InP/Al$_{0.5}$In$_{0.5}$As heterostructure, (001) orientation, at the in-plane lattice constant of InAs$_{0.3125}$Sb$_{0.6875}$
functional: ML-HSE06 + spin-orbit coupling
remark: this method failed a lab check
conduction band step from InP to In$_{0.5}$Al$_{0.5}$As: 0.18 eV

Al$_{0.5625}$Ga$_{0.4375}$As$_{0.3125}$P$_{0.6875}$/In$_{0.625}$Al$_{0.1875}$Ga$_{0.1875}$P heterostructure, (001) orientation, at the in-plane lattice constant of GaAs
functional: ML-HSE06 + spin-orbit coupling
remark: this method failed a lab check
conduction band step from Al$_{0.5625}$Ga$_{0.4375}$As$_{0.3125}$P$_{0.6875}$ to In$_{0.625}$Al$_{0.1875}$Ga$_{0.1875}$P: 0.17 eV